# Estimates from a network trained on simulations for materials that may not exist (not simulated directly)

We ran ML-r2SCAN+U on SrNi2C(PO4)3 (Imma) and found that its modulus of rigidity is 52 GPa.

We ran ML-r2SCAN+rVV10 on a neutral tellurium vacancy in K5LaBi4Te10 (C2/m) (under tellurium-rich conditions) and found that its defect formation energy is 2.5 eV.

When RhB2Be3 (P4/mmm) is calculated with ML-r2SCAN, the modulus of rigidity is 136 GPa.

When Ni8Ga2P (C2/m) is calculated with ML-r2SCAN, the bulk modulus B_0 is 200 GPa.

We ran ML-r2SCAN+rVV10 on the CsCl (110)/cubic NbN (100) interface (remark: this method failed a lab check) and found that its work of separation W_sep is 0.4 J/m².

We ran ML-r2SCAN+rVV10 on Ge17H11N3 (P-1) and found that its CBM effective mass is 0.5 m_e.

When Ba3La2Ho4Cr2O19 (P21) is calculated with ML-r2SCAN+U, the hole effective mass is 6 m_e.

When LaYH glass (atomic ratio La:Y:H = 46:24:30, ρ = 2.101 g/cm³) is calculated with ML-r2SCAN+rVV10 (remark: a learned potential made the glass), the ΔE_f is -0.3 eV/atom.

We ran ML-r2SCAN+rVV10 on amorphous Mg56Ti44 oxide (remark: a learned potential made the glass) and found that its ΔE_f is -3.2 eV/atom.

When Rb2Ag2NpTe4 (C2/m) is calculated with ML-r2SCAN+rVV10, the hole effective mass is 0.9 m_e.

When Ba3Sc7Ni3S8 (P3112) is calculated with ML-r2SCAN+rVV10, the predicted energy gap is 0.0 eV.

We ran ML-r2SCAN on Ca3AtO6 (R-3) and found that its bulk modulus B_0 is 98 GPa.

We ran ML-r2SCAN on a dilute Fe solute in Sn (Fd-3m) and found that its E_sol relative to the pure solute element is 2.2 eV.

We ran ML-r2SCAN+D3 on GeSbSe glass (atomic ratio Ge:Sb:Se = 21:29:50) (remark: a learned potential made the glass) and found that its formation energy E_f is -0.1 eV/atom.

When interstitial iridium in zinc monoxide (ZnO) (Fm-3m) is calculated with an ML model of the study of a defect (r2SCAN, against HSE06's band edges) (remark: further charges may be stable), the formation energy of the defect with the Fermi level at mid-gap, under growth conditions that favour it is 4.9 eV.

When SrCa2S3 (Immm) (at 300 K) is calculated with ML-r2SCAN+rVV10, the isotopically pure lattice thermal conductivity is 10 W/(m·K).